Estimates, from a fitted model

For each compound: ML-estimated atomic volume Ω [Å³]; ML-estimated thermal conductivity [W/(m K)]; ML-estimated melting temperature [K]; ML-estimated Young modulus [GPa]
Cl0.25C0.75 is 15.6 8.5 770 20.0
Y₃P₄Au₃ is 19.6 3.02 1600 121
Pr₂Co₆H₆O₁₅ is 9.1 3.44 1300 157
HgC₁₂I₂N₄ is 19.2 3.22 700 17.5
YbAs₃H₆O₆ is 12.3 2.45 750 45.3
HfBr2Cl2 is 30 1.04 700 18.4
YbB₂Al₃ is 14.2 22.5 1700 166
YbIn2B is 19.9 23.7 1300 84